formula & symmetry & functional & remark & highest phonon wavenumber at q = 0 (without LO–TO splitting) [1/cm] \\
\hline
InCe2Sb3 & I-4m2, No. 119 & ML-r²SCAN+rVV10 & without LO-TO splitting & 168 \\
WInNbY2Ba3O13 & P-1, No. 2 & ML-r²SCAN & without LO-TO splitting & 819 \\